AlAs0.1875P0.8125/ZnS0.625Te0.375 heterojunction (substrate: GaAs(001)) by ML-HSE06+SOC (remark: this method failed a lab check) => valence band lineup (AlAs0.1875P0.8125 measured from ZnS0.625Te0.375) -0.3 eV